Surrogate-model predictions

Q: What does estimated r2SCAN+rVV10 give for an anti-ThCr2Si2-type La2BiO2(101)/trigonal SnS2(0001) stack (remark: this method failed a lab check: work of separation)?
A: The ideal work of separation is 0.97 J/m2.

Q: What does estimated r2SCAN+rVV10 give for an orthorhombic SrSn(010)/cubic CoAl(110) stack?
A: The ideal work of separation is 1.39 J/m2.

Task: estimate the estimated r2SCAN+rVV10 result for a bcc Na(100)/tetragonal BaNb4O6(100) stack.
Answer: ideal work of separation 0.82 J/m2

Task: estimate the estimated r2SCAN+rVV10 result for a hexagonal WC(10-11)/monoclinic CoGe(001) stack.
Answer: ideal work of separation 4.07 J/m2

Task: estimate the estimated r2SCAN+rVV10 result for a cubic C(110)/orthorhombic GeS(001) stack.
Answer: ideal work of separation 1.65 J/m2

Task: estimate the estimated r2SCAN+rVV10 result for a film of Al(001) on N-terminated Ti3AlN(001) (remark: this method has passed no lab check, and failed one on pairs that react).
Answer: ideal work of separation 2.32 J/m2

Task: estimate the estimated r2SCAN+rVV10 result for a film of Ba(110) on NbC(001) (remark: this method has passed no lab check, and failed one on pairs that react).
Answer: ideal work of separation 1.32 J/m2

Task: estimate the estimated r2SCAN+rVV10 result for an orthorhombic V3B4(001)/bcc Cr(100) stack.
Answer: ideal work of separation 6.55 J/m2

Task: estimate the estimated r2SCAN+rVV10 result for Fm-3m NaF(100) on R-3m RbLuSe2(11-20).
Answer: ideal work of separation 0.44 J/m2

Q: What does estimated r2SCAN+rVV10 give for a tetragonal Mn2Au(001)/tetragonal NbP(001) stack?
A: The ideal work of separation is 4.59 J/m2.

Task: estimate the estimated r2SCAN+rVV10 result for an orthorhombic Mo2C(101)/hexagonal NbN(10-10) stack.
Answer: ideal work of separation 3.44 J/m2

Q: What does estimated r2SCAN+rVV10 give for a hexagonal Cr2AlC(0001)/orthorhombic YGe(001) stack?
A: The ideal work of separation is 3.05 J/m2.

Task: estimate the estimated r2SCAN+rVV10 result for Pnma Cr3C2(001) on Pnma NiSi(001).
Answer: ideal work of separation 3.86 J/m2

Task: estimate the estimated r2SCAN+rVV10 result for a fcc Co(100)/hexagonal SrCuAs(0001) stack (remark: this method failed a lab check: work of separation).
Answer: ideal work of separation 0.86 J/m2

Task: estimate the estimated r2SCAN+rVV10 result for a D03 Fe3Al(100)/cubic RbGeI3(100) stack (remark: this method failed a lab check: work of separation).
Answer: ideal work of separation 1.19 J/m2

Q: What does estimated r2SCAN+rVV10 give for R3m MoS2(0001) on I-42m Ag2ZnSnS4(001)?
A: The ideal work of separation is 0.38 J/m2.